Estimated by a model fitted to DFT

Compound  Symmetry  Case  Theory  Remark  Result
3C-SiC  F-43m  iron–germanium complex (Feᵢ–Ge(C))  surrogate HSE06  shallow levels aren't counted  trap level E_t − E_v (1+/0) 2 eV
m-HfO₂  -  nitrogen–copper complex (Nᵢ–Cu(Hf))  estimated HSE06  shallow levels aren't counted  trap level E_t − E_v (4-/6-) 4.29 eV